Compound, Method, Interface dipole [eV]
KYS2(0001) (R-3m) on CuInO2(01-12) (R-3m), ML-r2SCAN+rVV10, -2.0
PrCd(110) (Pm-3m) on La2O3(110) (Ia-3), ML-r2SCAN+rVV10, 2.5
MoO2(10-1) (P21/c) on NdAgOSe(100) (P4/nmm), ML-r2SCAN+rVV10, 1.1
YGe(010) (Cmcm) on TiO2(112) (I41/amd), ML-r2SCAN+rVV10, -2.6
P-3m1 Mg3Sb2(10-11) on P42/mnm SnO2(110), ML-r2SCAN+rVV10, -1.8
"Fm-3m TiN(100) on R-3m KPrTe2(10-11), fit 2", ML-r2SCAN+rVV10, -0.3
Pd(111) (Fm-3m) on TiO2(100) (P42/mnm), ML-r2SCAN+rVV10, -0.3
"P63/mmc Ti3Al(0001) on Ia-3d Y3Al5O12(100), fit 2", ML-r2SCAN+rVV10, 1.5
RbErS2(0001) (R-3m) on CaF2(111) (Fm-3m), ML-r2SCAN+rVV10, -0.2
WN(0001) (P-6m2) on BaS3(001) (P-421m), ML-r2SCAN+rVV10, 0.2
Ba2TiO4(010) (P21/c) on NaNO3(10-14) (R-3c), ML-r2SCAN+rVV10, -0.8
NaBr(100) (Fm-3m) on Cs2S3(010) (Cmc21), ML-r2SCAN+rVV10, 1.1
"P42/mnm MgSb2O6(001) on Fm-3m Rb2S(111), fit 2", ML-r2SCAN+rVV10, 3.4
MgH2(100) (P42/mnm) on CaBr2(010) (Pnnm), ML-r2SCAN+rVV10, -0.7
Ba2ZrS4(101) (I4/mmm) on BiVO4(010) (C2/c), ML-r2SCAN+rVV10, -1.3
Pbcn FeAl3Si2(001) on P42/mnm MgH2(100), ML-r2SCAN+rVV10, 0.7
"I41/amd CaCrO4(101) on Pnma Sb2Se3(100), fit 2", ML-r2SCAN+rVV10, -0.4
"SrHCl(001) (P4/nmm) on TiO2(110) (P42/mnm), lattice match 3", ML-r2SCAN+rVV10, 0.1
MgI2(0001) (P-3m1) on Ca4Sb2O(001) (I4/mmm), ML-r2SCAN+rVV10, -0.2
ZrTe2(0001) (P-3m1) on CaP(10-10) (P-62m), ML-r2SCAN+rVV10, 1.9
PrB6(111) (Pm-3m) on ScAlN2(100) (Pmc21) [wurtzite (11-20)], ML-r2SCAN+rVV10, 1.2
Cu2O(110) (Pn-3m) on ScF3(100) (Pm-3m), ML-r2SCAN+rVV10, -1.1
NdTe(100) (Fm-3m) on TaON(111) (P21/c), ML-r2SCAN+rVV10, -1.3
AlInP2(100) (P-4m2) [zincblende (110)] on ThCl4(101) (I41/amd), ML-r2SCAN+rVV10, 0.1
P63/mmc RhTe(10-10) on P4/nmm BaHfN2(001), ML-r2SCAN+rVV10, 2.6
"InP(110) (F-43m) on SrAgP(10-10) (P63/mmc), lattice match 2", ML-r2SCAN+rVV10, 0.7
MgS(100) (Fm-3m) on MoSe2(0001) (P63/mmc), ML-r2SCAN+rVV10, 0.0
TiAl(110) (P4/mmm) on Bi2Al4O9(010) (Pbam), ML-r2SCAN+rVV10, 0.7
"ZrH2(101) (I4/mmm) on Si(100) (Fd-3m), lattice match 2", ML-r2SCAN+rVV10, -0.8
"Fm-3m NaCl(110) on P63mc CdSe(10-10), fit 4", ML-r2SCAN+rVV10, -1.1
NdTe(100) (Fm-3m) on RbI(100) (Fm-3m), ML-r2SCAN+rVV10, 0.9
Na2S(110) (Fm-3m) on K2PtCl6(110) (Fm-3m), ML-r2SCAN+rVV10, -0.8